All values below are estimates from a machine-learned model of what the named method would give, not calculations or measurements. Some random noise has been added.

For the binding energy for the nearest-neighbour configuration of an interstitial Hf atom and a single C interstitial in ZnSe (F-43m) (remark: all defects neutral), the surrogate HSE06 value is about 4.41 eV.
Estimated neutral complex binding energy for the nearest-neighbour pair of a single N atom replacing Te and one Ru atom in an interstitial position in zinc-blende ZnTe (surrogate HSE06): 1.9 eV.
In the case of the first-neighbour pair formed by Na at an interstitial site and substitutional Cr on the Zn site in ZnS, the neutral binding energy (referenced to the two isolated neutral defects, positive if pairing is favoured) from surrogate HSE06 is 0.7 eV.
For the pairwise binding energy for a single W atom replacing Mo adjacent to the F_i defect in bulk 2H-MoS2 (remark: all defects neutral), the surrogate HSE06 value is 0.8 eV.
The surrogate HSE06 data give the pair dissociation energy (energy needed to split the neutral pair into isolated neutral defects) for a defect pair in cubic BN with Cd at a site normally held by B next to the Pd interstitial as 4.8 eV.
Based on surrogate HSE06, the binding energy (drop in energy from two distant neutral defects to one neutral pair) for a complex of Pt at an interstitial site and the Sr_Sn substitutional defect at nearest-neighbour separation in litharge-type SnO is estimated at 0.76 eV.
In the case of the In vacancy and a single Bi atom replacing In on neighbouring sites in bixbyite In2O3 (remark: all defects neutral), the pairwise binding energy from surrogate HSE06 is 3.6 eV.
What does surrogate HSE06 give for the neutral-state binding energy of the nearest-neighbour configuration of a single Ba atom replacing Ti and Bi substituting for O in SrTiO3? about 2.5 eV.
For a system consisting of a pair of adjacent defects in zinc-blende GaSb comprising Mg occupying one Ga site and Al at an interstitial site (remark: all defects neutral), the surrogate HSE06 defect-defect binding energy is 1.29 eV.
In the case of Sr at a site normally held by Al directly beside Co at a site normally held by La in LaAlO3 (R-3c) (remark: all defects neutral), the defect-defect binding energy from surrogate HSE06 is 0.9 eV.
